| compound | symmetry | case | functional | remark | result |
|---|---|---|---|---|---|
| BeTe (001) with a CuTe overlayer | - | - | ML-r2SCAN with HSE06 band edges | this method failed a lab check | n-type SBH 2.14 eV |
| Zn3Al14O24 | Cm | - | ML-DFT (r2SCAN) | - | hole effective mass 5.6 m_0 |
| orthorhombic lanthanum scandium aluminum nitride (LaSc2AlN4) | Cmcm | (151) face | ML-r2SCAN+rVV10 | - | ionisation energy 3.63 eV |
| cubic AlSb (110) on top of Fe2MgGeSe4 (110) (I-42m) | - | - | ML-r2SCAN+rVV10 with HSE06 band edges | - | valence band offset (AlSb relative to Fe2MgGeSe4) 0.52 eV |
| orthorhombic strontium tin oxide (SrSnO3) | Pnma | gadolinium atom occupying a tin lattice site, in the growth limit that most favours this defect | ML-r2SCAN with HSE06 band edges | further charges may be stable | formation energy for EF in the middle of the band gap 1.18 eV |
| CdSe (000-1) with a LaZn overlayer | - | - | ML-DFT (r2SCAN) | - | interface energy per unit area -2.25 J m⁻² |
| monoclinic potassium cerium chloride (K2CeCl6) | P2_1/c | - | ML-hybrid DFT (HSE06) | - | estimated bandgap energy 3.17 eV |
| R-3m KErTe2(0001) on Cmcm CaPtO3(110) | - | - | ML-r2SCAN+rVV10 with HSE06 band edges | 4f levels left out | valence band offset (KErTe2 relative to CaPtO3) 0.93 eV |
| GaAs (001) with a CuAl overlayer | - | - | ML-r2SCAN with HSE06 band edges | this method failed a lab check | n-type SBH 0.57 eV |
| cubic Fe | Im-3m | dilute Pd solute | ML-DFT (r2SCAN) | - | heat of solution with respect to the pure elemental solute 0.53 eV |
| orthorhombic Cr2GeTeO8 | Cmmm | - | ML-hybrid DFT (HSE06) | - | estimated bandgap energy 3.05 eV |
| Sm11Au4Cu9 | Cmmm | Cu and Au on each other's sites, charge: 0 | ML-DFT (r2SCAN) | - | formation energy of a pair of neighbouring anti-site defects 0.18 eV |
| a-Ta-B (23 at.% B, balance Ta) | - | - | ML-DFT (r2SCAN) | a learned potential made the glass | gravimetric density 15.13 g/cm³ |
| trigonal CaHg3Sb4P12 | P3m1 | - | ML-r2SCAN+rVV10 | - | G-modulus 19.9 GPa |
| orthorhombic InGaAsP | Pmm2 | temp. 300 K | ML-r2SCAN+rVV10 | - | κL (isotopically pure) 26.4 W/m-K |
| tetragonal Bi2MgO6 (101) on top of trigonal SrZn2As2 (0001) | - | - | ML-r2SCAN+rVV10 with HSE06 band edges | - | valence band offset (Bi2MgO6 relative to SrZn2As2) -1.78 eV |